- orthorhombic Y3Mg2RuIr2Zn (#38): ML-DFT-r2SCAN cohesive energy with spin-orbit coupling 4.6 eV/atom
- tetragonal Hf2TiRh (#123): ML-DFT-r2SCAN cohesive energy with spin-orbit coupling 6.0 eV/atom
- orthorhombic La2Au3 (#63): ML-DFT-r2SCAN cohesive energy with spin-orbit coupling 4.6 eV/atom
- orthorhombic CaMg5Pt2 (#71): ML-DFT-r2SCAN cohesive energy with spin-orbit coupling 3.2 eV/atom
- rhombohedral NaSr3PtTe6 (#167): ML-DFT-r2SCAN cohesive energy with spin-orbit coupling 3.4 eV/atom
- orthorhombic In2Ni2Te9Ru2 (#44): ML-r2SCAN+rVV10 cohesive energy with spin-orbit coupling 3.4 eV/atom
- rhombohedral Ba8RhP3I4 (#166): ML-r2SCAN+rVV10 cohesive energy with spin-orbit coupling 4.0 eV/atom
- orthorhombic Ca2BeWN4 (#31): ML-DFT-r2SCAN cohesive energy with spin-orbit coupling 5.5 eV/atom
- orthorhombic Ta9In4Ge2Ir36 (#38): ML-DFT-r2SCAN cohesive energy with spin-orbit coupling 6.7 eV/atom
- tetragonal Cs2PaBr5Cl (#107): ML-r2SCAN+rVV10 cohesive energy with spin-orbit coupling 3.8 eV/atom
- trigonal LiOsTeO6 (#163): ML-DFT-r2SCAN cohesive energy with spin-orbit coupling 4.4 eV/atom
- Zn2Cu2Rh2Ga (P-31c): ML-DFT-r2SCAN cohesive energy with spin-orbit coupling 3.8 eV/atom
- orthorhombic MgCoNiPt (#47): ML-DFT-r2SCAN cohesive energy with spin-orbit coupling 4.3 eV/atom
- orthorhombic SrMgNiZn2 (#44): ML-DFT-r2SCAN cohesive energy with spin-orbit coupling 2.3 eV/atom
- tetragonal ZnSiP2 (zinc silicon phosphide) (#122): ML-r2SCAN+rVV10 cohesive energy with spin-orbit coupling 3.8 eV/atom
- monoclinic Sr2PdPt3Ga4 (#8): ML-r2SCAN+rVV10 cohesive energy with spin-orbit coupling 4.5 eV/atom
- orthorhombic Ba2ZrO (#52): ML-DFT-r2SCAN cohesive energy with spin-orbit coupling 4.4 eV/atom
- rhombohedral Zr4Si2Te5SeS (#160): ML-r2SCAN+rVV10 cohesive energy with spin-orbit coupling 4.9 eV/atom
- cubic In7Ga (#225): ML-DFT-r2SCAN cohesive energy with spin-orbit coupling 2.2 eV/atom
- RhPd2Pt3 (C2/c): ML-DFT-r2SCAN cohesive energy with spin-orbit coupling 4.8 eV/atom
- orthorhombic La2YAl3 (#65): ML-DFT-r2SCAN cohesive energy with spin-orbit coupling 4.2 eV/atom
- orthorhombic CsMnSbTe3 (#36): ML-r2SCAN+rVV10 cohesive energy with spin-orbit coupling 2.9 eV/atom
- orthorhombic HfSc15Ru3Rh12 (#69): ML-DFT-r2SCAN cohesive energy with spin-orbit coupling 5.7 eV/atom
- orthorhombic Hf4PdCu3 (#51): ML-DFT-r2SCAN cohesive energy with spin-orbit coupling 5.2 eV/atom
- trigonal Sr6La6Co3NiRh (#156): ML-r2SCAN+rVV10 cohesive energy with spin-orbit coupling 3.6 eV/atom
- orthorhombic TaW5Mo6 (#71): ML-DFT-r2SCAN cohesive energy with spin-orbit coupling 6.7 eV/atom
- Ti3W2N (F-43m): ML-DFT-r2SCAN cohesive energy with spin-orbit coupling 6.3 eV/atom
- Y2SbAu6 (Cm): ML-DFT-r2SCAN cohesive energy with spin-orbit coupling 4.2 eV/atom
- orthorhombic K2PtWS4 (#70): ML-r2SCAN+rVV10 cohesive energy with spin-orbit coupling 4.4 eV/atom
- RbZr2Te8Se8 (Cmmm): ML-r2SCAN+rVV10 cohesive energy with spin-orbit coupling 3.3 eV/atom
- cubic ReTe2As2SeS2 (#216): ML-DFT-r2SCAN cohesive energy with spin-orbit coupling 3.3 eV/atom
- triclinic Y2OsO6 (#2): ML-DFT-r2SCAN cohesive energy with spin-orbit coupling 6.3 eV/atom